These calculated values have been blurred a little, so none is exact

anatase titanium dioxide (I41/amd), interstitial Pd (Pd(i)) diffusion, q=+2
functional: approximate DFT-r2SCAN
migration barrier (in all three dimensions): 1.29 eV